glassy 42ZnO–32WO3–26ZrO2 (mol%)
functional: ML-r²SCAN+rVV10
remark: a learned potential made the glass
density ρ: 5.93 g/cm^3

glassy Ni51B38Si11
functional: ML-r²SCAN
remark: a learned potential made the glass
density ρ: 6.82 g/cm^3

melt-quenched amorphous Co89P7B4
functional: ML-r²SCAN
remark: a learned potential made the glass
density ρ: 8.53 g/cm^3

melt-quenched amorphous Y52Co23Ta20B5
functional: ML-r²SCAN
remark: a learned potential made the glass
density ρ: 7.00 g/cm^3